Machine-learning estimates, not calculations

Q: What does estimated r2SCAN+rVV10 give for Ni3N (11-21) (P6322) on Nb21S8 (110) (I4/m)?
A: The work of separation is 4.47 J/m².

Q: What does estimated r2SCAN+rVV10 give for Ta2Te3 (20-1) (C2/m) on Mo3Ge (110) (Pm-3n)?
A: The work of separation is 1.69 J/m².

Task: estimate the estimated r2SCAN+rVV10 result for TiIr3 (100) (Pm-3m) on Mo2B (001) (I4/mcm).
Answer: work of separation 6.72 J/m²

Task: estimate the estimated r2SCAN+rVV10 result for Ni(001) on W2C(111) (ζ-Fe2N structure) (remark: this method has passed no lab check, and failed one on pairs that react).
Answer: work of separation 4.24 J/m²

Q: What does estimated r2SCAN+rVV10 give for MoC (10-10) (P-6m2) on LaCuOSe (100) (P4/nmm) (remark: this method failed a lab check: work of separation)?
A: The work of separation is 1.34 J/m².

Q: What does estimated r2SCAN+rVV10 give for Ta6S (10-1) (C2/c) on PdAs2 (110) (Pa-3)?
A: The work of separation is 2.92 J/m².

Q: What does estimated r2SCAN+rVV10 give for Ag (111) (Fm-3m) on Na3P (0001) (P63/mmc) (remark: this method failed a lab check: work of separation)?
A: The work of separation is 0.76 J/m².

Q: What does estimated r2SCAN+rVV10 give for GdSb (100) (Fm-3m) on Si (100) (Fd-3m) (remark: this method failed a lab check: work of separation)?
A: The work of separation is 1.54 J/m².